Within ML-r²SCAN+rVV10, Nb₂O₅-TiO₂-Ta₂O₅-ZrO₂ glass (30.1 mol% Nb₂O₅, 16.9 mol% Ta₂O₅ and 16.2 mol% ZrO₂, balance TiO₂) (remark: a learned potential made the glass) is found to have a ΔE_form of -3.07 eV atom⁻¹. Within ML-r²SCAN+rVV10 with HSE06 band edges, scheelite-structured HfGeO₄(001) covered by Nb(110) is found to have an n-SBH of 1.83 eV. Co₁₂Bi₁₆Ru₃Rh in I4/mmm was studied in ML-r²SCAN+rVV10, where its predicted Eg equals 0.00 eV. lithium metasilicate-structured Li₂SiO₃(100) covered by Li(110) was studied in ML-r²SCAN+rVV10 (remark: this method failed a lab check), where its work of separation equals 0.52 J/m2. a crystalline MoNi electrode on a-HfO₂, with 2 interfacial O atoms per nm² was studied in ML-r²SCAN (remark: a learned potential made the glass), where its unrelaxed W_sep equals 2.85 J/m2. Sc₂NiRh in Im-3m was studied in ML-r²SCAN, where its predicted Eg equals 0.00 eV. Within ML-HSE, amorphous Al73Ta27 oxynitride with 40% N (remark: a learned potential made the glass) is found to have a predicted bandgap energy with band tails included of 3.58 eV. Within ML-r²SCAN+rVV10, Se₅₆Ag₃₇Te₇ glass (remark: a learned potential made the glass) is found to have a ΔE_form of 0.00 eV atom⁻¹.